Estimates from a network trained on simulations for known or invented materials (not calculations)

We ran ML-r2SCAN+rVV10 on Li₃YGa₄ (R-3m) and found that its bulk modulus is 54 GPa.
When Y3Ag on amorphous SiO2 is calculated with ML-r2SCAN (remark: a learned potential made the glass), the work of separation W_sep without relaxation is 3.3 J m⁻².
When P63mc InN(10-10) on P21/c Ba3P14(001) is calculated with ML-r2SCAN+rVV10 (remark: this method failed a lab check), the interface separation energy is 1.1 J m⁻².
When the Al(Be) alloy at 650 K is calculated with ML-r2SCAN, the segregation free energy at grain boundaries (ΔF_seg) is -0.4 eV.
When Cu₂ZrIn(310) surface (C222₁) is calculated with ML-BEEF-vdW, on RPBE's structures, the H adsorption energy (BEEF-vdW) is -0.6 eV.
When NiSi(011) surface (Pnma) is calculated with an ML model of the study of adsorption in HSE06+D4 (starting from r2SCAN's structures), the adsorption energy ΔE_H calculated with HSE06+D4 is -0.8 eV.
We ran ML-r2SCAN on MgZrAl2ZnPd (P4mm) and found that its predicted E_g is 0.0 eV.
We ran ML-HSE06+SOC on GaAs0.9375Sb0.0625/GaAs0.875P0.125 on Ge(110) (remark: this method failed a lab check) and found that its conduction band step from GaAs₀.₉₃₇₅Sb₀.₀₆₂₅ to GaAs₀.₈₇₅P₀.₁₂₅ is 0.1 eV.